Properties predicted by machine learning for possibly hypothetical materials (not calculations).

We ran ML-r2SCAN on Gd$_3$ScO$_6$ [R-3] and found that its low-frequency dielectric constant is 14.3.

When Sc$_5$Tl$_2$Ga$_5$Cl$_2$O$_{16}$F$_2$ [R3] is calculated with ML-r2SCAN, the low-frequency dielectric constant is 14.9.

When Mg2TiNi2SnO8 [Imma] is calculated with ML-r2SCAN+U, with HSE06's ε∞, the low-frequency dielectric constant is 14.1.

We ran ML-r2SCANh on Ni$_5$Nb$_2$O$_{10}$ [P2$_1$] and found that its low-frequency dielectric constant is 14.3.

We ran ML-r2SCAN on SrUO$_4$ [P1] and found that its low-frequency dielectric constant is 16.3.

When Fe2MoO6 [Cc] is calculated with ML-r2SCAN+U and HSE06, the low-frequency dielectric constant is 18.2.

We ran ML-r2SCAN on K5Si8Te6PdS12 [P-1] and found that its low-frequency dielectric constant is 8.0.

When Li2TiO3 [C2/m] is calculated with ML-r2SCAN+U and HSE06, the low-frequency dielectric constant is 35.6.

We ran ML-r2SCAN on YS$_2$ [P2$_1$/c] and found that its low-frequency dielectric constant is 20.7.

We ran ML-r2SCANh on Na$_2$Mo$_3$O$_{10}$ [C2/c] and found that its low-frequency dielectric constant is 8.3.

When Cs3K3CdCl8 [R-3m] is calculated with ML-r2SCAN+rVV10, the low-frequency dielectric constant is 5.38.

We ran ML-r2SCAN and r2SCAN+rVV10 on C20H14Cl2 [P21/c] and found that its low-frequency dielectric constant is 3.97.

When SnSiF$_6$ [C2/c] is calculated with ML-r2SCAN, the low-frequency dielectric constant is 19.0.

When KLi$_3$Te$_2$ [C2/m] is calculated with ML-r2SCAN and r2SCAN+rVV10, the low-frequency dielectric constant is 8.3.

When RaAuSe$_2$ [C2/m] is calculated with ML-PBE0, the low-frequency dielectric constant is 15.8.

We ran ML-PBE0 on SrMgZr$_7$O$_{16}$ [P1] and found that its low-frequency dielectric constant is 19.8.